# Values estimated by a neural network for possibly hypothetical materials (not simulated directly)

ML-r²SCAN+rVV10 gives Ca5SrBr12 (C2/m) an effective mass of holes of 2.01 m₀.
ML-r²SCAN+U predicts that Mg2Mn4Sn2WO14 (R3) has an effective mass of holes of 6.4 m₀.
ML-r²SCAN+rVV10 predicts that CdKCsI4 (C2) has an effective mass of holes of 1.67 m₀.
ML-r²SCAN+U gives WCsFrCl5O (C2221) an effective mass of holes of 15.0 m₀.
ML-r²SCAN+U gives NiRhNbO6 (P42nm) an effective mass of holes of 3.7 m₀.
ML-DFT-r2SCAN predicts that ZnSn(VO4)2 (C2/m) has an effective mass of holes of 2.05 m₀.
ML-DFT-r2SCAN predicts that Pb3Mo2TiO9 (P3m1) has an effective mass of holes of 1.32 m₀.
ML-DFT-r2SCAN predicts that Ti2Cu2Nd2Ra2O11 (P4/mmm) has an effective mass of holes of 0.60 m₀.
ML-r²SCAN+U gives MnCoMgF6 (P-31c) an effective mass of holes of 12.3 m₀.
ML-r²SCAN+U predicts that CoMgO3 (P-1) has an effective mass of holes of 3.9 m₀.
an ML model of a calculation of effective masses (r²SCAN on HSE06's structure, without spin-orbit coupling) gives ordered Zr3Mo0.5W0.5N6 (Pnma) an average hole effective mass of 1.17 m₀.
ML-r²SCAN+rVV10 predicts that Si5H4NO3PSn (P21/c) has an effective mass of holes of 1.88 m₀.
ML-r²SCAN+rVV10 predicts that Se12H16O2 (P4/nmm) has an effective mass of holes of 1.72 m₀.
ML-r²SCAN+rVV10 gives PaSc2Cs2Te6 (C2/m) an effective mass of holes of 30.7 m₀.
ML-r²SCAN+rVV10 predicts that ThNa2I2Br4 (I4/mmm) has an effective mass of holes of 1.72 m₀.
ML-r²SCAN+U predicts that V3RbCs2F12 (R-3) has an effective mass of holes of 28.0 m₀.
ML-r²SCAN, averaged at 300 K, over all directions predicts that monoclinic Eu2SiO4 has an average hole effective mass of 34 m₀.
ML-r²SCAN+U+rVV10 gives VMn2I6 (C2/m) an effective mass of holes of 2.57 m₀.
ML-DFT-r2SCAN predicts that Na3SeI (Pm-3m) has an effective mass of holes of 1.73 m₀.
ML-DFT-r2SCAN gives ordered AgBiTe0.5S1.5 (Pnma) an effective mass of holes of 0.77 m₀.
ML-DFT-r2SCAN gives RhNbGe (F-43m) an effective mass of holes of 0.67 m₀.
ML-HSE06 with spin-orbit coupling where it matters, averaged at 300 K, over all directions predicts that TiCuSrSe3 (Cmcm) has an avg. m_h* at the HSE06 level of 2.36 m₀.
ML-DFT-r2SCAN predicts that ScF3 (Pnna) has an effective mass of holes of 7.8 m₀.
ML-DFT-r2SCAN gives HfBa2Cs4O6 (C2/m) an effective mass of holes of 2.97 m₀.
ML-r²SCAN+rVV10 predicts that Cs2Se5 (P212121) has an effective mass of holes of 3.5 m₀.
ML-DFT-r2SCAN predicts that Sn4Co2MnGe3Se8O2 (P1) has an effective mass of holes of 1.45 m₀.
ML-DFT-r2SCAN gives RbCaN3O6 (P1) an effective mass of holes of 5.3 m₀.
ML-r²SCAN+rVV10 predicts that HfAs2O6F2 (P-3m1) has an effective mass of holes of 2.60 m₀.
ML-r²SCAN+rVV10 predicts that Cs2PdBr2Cl2 (Cmmm) has an effective mass of holes of 6.0 m₀.
ML-DFT-r2SCAN predicts that Sr3P4O13 (P1) has an effective mass of holes of 17.4 m₀.
ML-DFT-r2SCAN gives Ba2RbCs2F7 (C2/m) an effective mass of holes of 7.7 m₀.
ML-r²SCAN+rVV10 predicts that C13H13BrBi2O5 (P21) has an effective mass of holes of 5.0 m₀.